ML estimates for known or invented materials (not simulated directly):

crystal & space group & functional & σ_abs/V for a small spherical nanoparticle in water at λ = 700–1350 nm [μm²/μm³] \\
\hline
RhFeTi₄Cl₂ & P6₃/mmc & ML-r2SCAN & 5.19 \\